At the ML-r2SCANh level, Ga$_{3}$InAs$_{2}$O$_{9}$ [#156] shows a static relative permittivity of 9.7.
According to ML-r2SCAN, AgAsO$_{2}$ [#5] has a static relative permittivity of 8.1.
According to ML-HSE06, TaAgNaO$_{3}$ [#12] has a static relative permittivity of 15.6.
According to ML-r2SCAN and r2SCAN+rVV10, C$_{14}$H$_{16}$Cl$_{2}$N$_{2}$O$_{6}$ [#2] has a static relative permittivity of 4.20.
At the ML-r2SCAN+U and HSE06 level, FrMnMo2O8 [C2/m] shows a static relative permittivity of 7.5.
At the ML-r2SCAN level, MnYAsO$_{6}$ [#166] shows a static relative permittivity of 15.8.
According to ML-r2SCAN, NiZnBe$_{2}$Ge$_{4}$N$_{8}$ [#15] has a static relative permittivity of 10.6.
According to ML-r2SCAN and r2SCAN+rVV10, titanium disulfide [#164] has a static relative permittivity of 113.
At the ML-r2SCANh level, WMg$_{3}$N$_{4}$ [#31] shows a static relative permittivity of 8.5.
According to ML-r2SCAN+U and HSE06, V$_{2}$CoRbNa$_{2}$O$_{8}$ [#147] has a static relative permittivity of 8.2.
At the ML-r2SCAN+U and HSE06 level, Ga$_{3}$Ti$_{6}$Li$_{2}$O$_{14}$ [#51] shows a static relative permittivity of 18.3.
At the ML-r2SCAN+U and HSE06 level, YMn3(AlO3)4 [P21] shows a static relative permittivity of 14.1.
At the ML-r2SCAN level, SnPdTh [#216] shows a static relative permittivity of 27.3.
According to ML-r2SCAN, PuPa$_{2}$CdO$_{8}$ [#119] has a static relative permittivity of 29.5.
At the ML-r2SCAN level, BeBa$_{3}$Se$_{4}$ [#121] shows a static relative permittivity of 14.1.
At the ML-r2SCAN level, TaLaMg$_{2}$O$_{6}$ [#14] shows a static relative permittivity of 31.0.
At the ML-r2SCAN+U, with HSE06's ε∞ level, VBeN$_{2}$ [#166] shows a static relative permittivity of 69.
At the ML-r2SCAN and r2SCAN+rVV10 level, UGeTe$_{4}$ [#36] shows a static relative permittivity of 16.6.
At the ML-r2SCAN level, LaAu3Y4O12 [Im-3] shows a static relative permittivity of 16.6.
According to ML-r2SCAN+U, Ni7V16O48 [P-1] has a static relative permittivity of 18.4.
According to ML-r2SCAN and HSE06, CuEuH$_{4}$ [#36] has a static relative permittivity of 13.2.
At the ML-r2SCAN and r2SCAN+rVV10 level, α-lanthanum sesquisulfide shows a static relative permittivity of 18.2.
At the ML-r2SCAN level, Ca$_{2}$Si$_{7}$O$_{16}$ [#117] shows a static relative permittivity of 6.55.
According to ML-r2SCAN+U and HSE06, Fe$_{2}$GaV$_{8}$N$_{14}$O$_{55}$ [#11] has a static relative permittivity of 8.8.